ThS$_2$(100) on top of RbLaO$_2$(10-14) / ML-r2SCAN+rVV10 with HSE06 band edges / valence-band offset (film minus the substrate): -0.8 eV
La$_2$O$_2$Se(0001) on top of AgCuS(001) / ML-r2SCAN+rVV10 with HSE06 band edges / valence-band offset (film minus the substrate): -0.5 eV
ScCl$_3$(0001) on top of AlInAs$_2$(100) [zincblende (110)] / ML-r2SCAN+rVV10 with HSE06 band edges / valence-band offset (film minus the substrate): -3.7 eV
InAs(110) on top of MoO$_3$(100) / ML-r2SCAN+rVV10 with HSE06 band edges / valence-band offset (film minus the substrate): 2.8 eV
c-BN(110) on top of cubic ZrO$_2$(111) / ML-r2SCAN+rVV10 with HSE06 band edges / valence-band offset (film minus the substrate): 1.0 eV
K$_3$P(0001) on top of AlInAs$_2$(100) [zincblende (110)] / ML-r2SCAN+rVV10 with HSE06 band edges / valence-band offset (film minus the substrate): 0.8 eV
Mg$_2$Ge(111) on top of As$_2$Te$_3$(001) / ML-r2SCAN+rVV10 with HSE06 band edges / valence-band offset (film minus the substrate): 0.4 eV
BAs(100) on top of RbYS$_2$(0001), coincidence cell 2 / ML-r2SCAN+rVV10 with HSE06 band edges / valence-band offset (film minus the substrate): -0.1 eV
CaZn$_2$P$_2$(0001) on top of SiC(110) (F-43m) / ML-r2SCAN+rVV10 with HSE06 band edges / valence-band offset (film minus the substrate): 1.0 eV
LaNbO$_4$(110) on top of Sn$_2$S$_3$(001) / ML-r2SCAN+rVV10 with HSE06 band edges / valence-band offset (film minus the substrate): -1.5 eV
ScN(100) on top of Cu$_2$CdGeSe$_4$(001) / ML-r2SCAN+rVV10 with HSE06 band edges / valence-band offset (film minus the substrate): 0.1 eV
P63/mmc Sc2O2S(0001) on Pbcn CaB2O4(001) / ML-r2SCAN+rVV10 with HSE06 band edges / valence-band offset (film minus the substrate): 2.0 eV
cubic ZnS(110) on top of Ba$_5$Sb$_4$(001) / ML-r2SCAN+rVV10 with HSE06 band edges / valence-band offset (film minus the substrate): -2.4 eV
LiCl(100) on top of Te(10-10) / ML-r2SCAN+rVV10 with HSE06 band edges / valence-band offset (film minus the substrate): -3.3 eV
AgCu$_2$PS$_4$(010) on top of rhombohedral BaTiO$_3$(11-20) / ML-r2SCAN+rVV10 with HSE06 band edges / valence-band offset (film minus the substrate): 2.0 eV
La$_2$Zr$_2$O$_7$(110) on top of K$_2$HgO$_2$(001) / ML-r2SCAN+rVV10 with HSE06 band edges / valence-band offset (film minus the substrate): -0.8 eV
Sb$_2$S$_3$(100) on top of BaSnO$_3$(110) / ML-r2SCAN+rVV10 with HSE06 band edges / valence-band offset (film minus the substrate): 2.0 eV
hexagonal MoTe$_2$(0001) on top of Au$_2$O$_3$(110) / ML-r2SCAN+rVV10 with HSE06 band edges / valence-band offset (film minus the substrate): 0.6 eV
NdScO$_3$(100) on top of SrO(100) / ML-r2SCAN+rVV10 with HSE06 band edges (remark: 4f levels left out) / valence-band offset (film minus the substrate): -0.7 eV
cubic ZnS(110) on top of ScAlN$_2$(100) [wurtzite (11-20)] / ML-r2SCAN+rVV10 with HSE06 band edges / valence-band offset (film minus the substrate): 0.0 eV
CaCd$_2$P$_2$(10-11) on top of trigonal SiO$_2$(10-11), coincidence cell 2 / ML-r2SCAN+rVV10 with HSE06 band edges / valence-band offset (film minus the substrate): 4.0 eV
Ca$_3$PN(110) on top of BaS(100) / ML-r2SCAN+rVV10 with HSE06 band edges / valence-band offset (film minus the substrate): 2.6 eV
Fm-3m CaS(100) on I222 Ag2BaSnSe4(010) / ML-r2SCAN+rVV10 with HSE06 band edges / valence-band offset (film minus the substrate): -1.1 eV
Fm-3m NaF(100) on Pm-3m TlCl(110) / ML-r2SCAN+rVV10 with HSE06 band edges / valence-band offset (film minus the substrate): -3.1 eV